A fitted model's guesses for possibly hypothetical materials (not calculations)

ML-r²SCAN+rVV10 run on amorphous Ga₂₁Si₃₈Se₄₁ (remark: a learned potential made the glass) finished: Young's modulus = 52.4 GPa